compound & space group & method & result \\
\hline
In$_4$Fe$_3$Ir$_3$Pd$_2$ & Pm, No. 6 & ML-r2SCAN meta-GGA & resistivity times mean free path along worst axis 29.4 ×10⁻¹⁶ Ω m² \\
ScVGeN & P6$_3$mc, No. 186 & ML-r2SCAN meta-GGA & lead of parallel spins over the best other order -32 meV per magnetic atom \\
Cd3WN4 & I-42m & ML-r2SCAN meta-GGA & vibrational free energy (50 K) 60.6 meV/atom \\
MnTaO5 & Pnma & ML-r2SCAN+U & Curie Weiss temperature -18 K \\